a stack with Ta oxide between amorphous SiO2 and amorphous HfO2 at a coverage of 10.9×10¹⁴ cations/cm² was studied in ML-r²SCAN (remark: a learned potential made the glass; this method failed a lab check; the HfO2 is largely crystalline), where its threshold shift equals -0.220 V.
MnTiO4 (space group No. 65) was studied in ML-r2SCAN+U and HSE06, where its static dielectric constant equals 56.7.